At the ML-r²SCAN+rVV10 level, trigonal SrMg2As2(0001) covered by hexagonal HfB2(10-11), coincidence cell 2 shows a shortest distance across of 2.26 Å.

At the ML-r²SCAN+rVV10 level, trigonal SrZn2P2(0001) covered by hexagonal WC(10-10) shows a shortest distance across of 1.99 Å.

At the ML-r²SCAN+rVV10 level, orthorhombic SrGa2Te4(010) covered by trigonal ZrSe2(0001) shows a shortest distance across of 3.18 Å.

At the ML-r²SCAN+rVV10 level, P6/mmm VB2(10-12) on Cmcm Ta3N5(001) shows a shortest distance across of 1.82 Å.

According to ML-r²SCAN+rVV10, cubic CdTe(111)B covered by cubic SrF2(111) has a shortest distance across of 2.30 Å.

At the ML-r²SCAN+rVV10 level, cubic CoAl(110) covered by cubic LaSn3(111), coincidence cell 2 shows a shortest distance across of 2.53 Å.

According to ML-r²SCAN+rVV10, orthorhombic CsS(101) covered by orthorhombic NaAlF4(010), coincidence cell 2 has a shortest distance across of 2.86 Å.

At the ML-r²SCAN+rVV10 level, cubic K2Pt(110) covered by hexagonal WS2(0001), coincidence cell 2 shows a shortest distance across of 3.04 Å.